{"formula": "cobalt sodium sulfide Co₅NaS₈", "sg": "F-43m", "xc": "ML-r2SCAN+U and HSE06", "electronic contribution to the dielectric constant": 11.2}
{"formula": "Ag₂MgGeSe₄", "sg": "Pc", "xc": "ML-r2SCANh", "electronic contribution to the dielectric constant": 6.27}
{"formula": "cesium vanadium oxide Cs₃VO₄", "sg": "Pnma", "xc": "ML-HSE06, on the structure from r2SCAN", "ion-clamped dielectric constant from the HSE06 hybrid functional": 2.82}
{"formula": "Ni₄As₆O₁₂S", "sg": "P2₁", "xc": "ML-r2SCAN", "electronic contribution to the dielectric constant": 4.30}
{"formula": "lithium silver tin bromide LiAg₂Sn₂Br₇", "sg": "Pnnm", "xc": "ML-r2SCAN", "optical dielectric constant calculated with r2SCAN": 4.77}
{"formula": "zirconium tungsten oxide ZrWO₄", "sg": "Pnna", "xc": "ML-r2SCAN", "electronic contribution to the dielectric constant": 7.52}
{"formula": "yttrium bismuth oxide Y₃Bi₅O₁₂", "sg": "I-43m", "xc": "ML-r2SCAN", "electronic contribution to the dielectric constant": 4.87}
{"formula": "Li₃FeHP₂O₈", "sg": "P-1", "xc": "ML-PBEsol+U", "electronic contribution to the dielectric constant": 2.79}